This document contains no calculations or measurements, only machine-learned estimates of what each named method would give. Some random noise has been added.

Estimated HSE06 puts the defect-pair binding energy for the first-neighbour pair formed by Mg substituting for Si and C on the Si sublattice in SiGe (remark: all defects neutral) at 0.4 eV.
This section concerns a pair of adjacent defects in SiGe, ordered as zinc blende (the real alloy is random) comprising an empty Ge lattice site and substitutional Cu on the Si site, whose defect binding energy (pair and separate parts all uncharged, positive means bound) in estimated HSE06 is about 1.2 eV.
Estimated HSE06 overall binding energy for a dopant-vacancy complex of composition AlBe2V in Si (remark: all defects neutral): 4.49 eV.
As for Ni substituting for Si with one S atom in an interstitial position as its nearest neighbour in SiGe, ordered as zinc blende (the real alloy is random) (remark: all defects neutral), the defect-defect binding energy with estimated HSE06 comes out at 1.3 eV.
Based on estimated HSE06, the pair binding energy (energy of the isolated neutral defects minus that of the neutral pair) for the nearest-neighbour pair of Sr on the Ge sublattice and one Hf atom in an interstitial position in SiGe, ordered as zinc blende (the real alloy is random) is estimated at 3.02 eV.
What does estimated HSE06 give for the capture energy (drop in energy on adding one neutral interstitial to the neutral cluster) of silicon containing interstitial Nb attached to a single P4V defect? 1.86 eV.
The value we adopt for the estimated HSE06 pair stabilization energy (energy saved by combining two neutral defects into a neutral complex) of the nearest-neighbour pair of the Ta_Ge substitutional defect and Ni substituting for Ge in SiGe is 1.8 eV.
Here the pairing energy (isolated neutral defects minus neutral pair, positive if bound) for a single Cu interstitial as a nearest neighbour of the N-on-Si substitution in SiGe (F-43m) is given by estimated HSE06 as 1.0 eV.
In estimated HSE06, the binding energy (separated minus paired, all defects neutral) associated with Te on the Ge sublattice with a vacancy as its nearest neighbour in germanium is about 2.5 eV.
The value we adopt for the estimated HSE06 pair dissociation energy (energy needed to split the neutral pair into isolated neutral defects) of the nearest-neighbour pair of Na substituting for Ge and substitutional Y on the Ge site in Ge (Fd-3m) is 3.16 eV.
For a single Ge3V defect in silicon with an interstitial O atom attached, the estimated HSE06 trapping energy (energy released when the neutral cluster binds one more neutral interstitial) is 1.9 eV.
For reference, the estimated HSE06 trap binding energy (last interstitial only, all species neutral, positive if trapped) for interstitial Ag held at a monovacancy with one N substituted in its first shell in Ge is 3.9 eV.
The estimated HSE06 data give the neutral complex binding energy for the Cr interstitial with the S interstitial as its nearest neighbour in Ge as about 1.8 eV.
The estimated HSE06 value of the stepwise interstitial binding energy for the complex formed when Na at an interstitial site joins a single Al2V defect in Si (Fd-3m) (remark: all defects neutral) is 1.6 eV.
If estimated HSE06 is used for substitutional W in the first coordination shell of interstitial Ta in germanium, the resulting binding energy (neutral pair relative to its separate neutral parts, positive if bound) is 2.3 eV.
Evaluating the pair binding energy for substitutional Pt on the Si site with the Sc_Si substitutional defect as its nearest neighbour in SiGe, ordered as zinc blende (the real alloy is random) (remark: all defects neutral) with estimated HSE06 gives about 1.0 eV.
What does estimated HSE06 give for the interstitial trapping energy (energy before capture minus energy after, neutral charge states throughout) of the P3V complex in silicon after capturing interstitial H? about 2.8 eV.
